Surrogate-model predictions

surrogate HSE06 predicts that a nearest-neighbor pair of substitutional W on the Hf sublattice and Ta on the Hf site in Hf0.5Zr0.5O2 in hafnia's polar orthorhombic form, with Hf and Zr in alternate (001) planes (remark: shallow levels aren't counted) has a transition level above valence band (-3/-4) of 5.36 eV.
ML-estimated HSE06 gives a Cl atom at an interstitial site beside substitutional Ti on the Al sublattice in wurtzite AlN a neutral-state association energy of 1.77 eV.
estimated HSE06 predicts that the nearest-neighbour configuration of Mn at an interstitial site and Al at a site normally held by Si in silicon (remark: shallow levels aren't counted) has a thermodynamic +1/0 level above the valence band of 0.88 eV.
surrogate HSE06 predicts that Cl at an O site paired with a P_Ga substitution in beta-Ga2O3 (C2/m) has a binding energy associated with Cl_O(+1) + P_Ga(+2) → Cl_O–P_Ga(+3) of -1.14 eV.